Estimates for ideal, clean interfaces

compound	theory	remark	result
I-42d CuInTe2(110) on Pnma ThSe2(101)	ML-predicted r²SCAN+rVV10	-	work of interfacial separation 0.56 J/m2
Mo3Ga(100)/FeRh(100) interface	ML-predicted r²SCAN+rVV10	-	work of interfacial separation 4.75 J/m2
Pd4S(001)/Zr9S2(001) interface	ML-predicted r²SCAN+rVV10	-	work of interfacial separation 5.25 J/m2
Au(111)/BaO2(001) interface	ML-predicted r²SCAN+rVV10	this method failed a lab check: work of separation	work of interfacial separation 0.73 J/m2
Au(111)/C-terminated Ti3AlC(001) stack	ML-predicted r²SCAN+rVV10	this method has passed no lab check, and failed one on pairs that react	work of separation (WoS) 2.57 J/m2
Ag(111)/hexagonal ZnS(10-10) [4H polytype] interface	ML-predicted r²SCAN+rVV10	this method failed a lab check: work of separation	work of interfacial separation 0.92 J/m2
TbHg(110)/YIr2(110) interface	ML-predicted r²SCAN+rVV10	-	work of interfacial separation 3.58 J/m2
Fm-3m Ni(111) on P63/mcm Y5Ge3(10-10)	ML-predicted r²SCAN+rVV10	-	work of interfacial separation 3.48 J/m2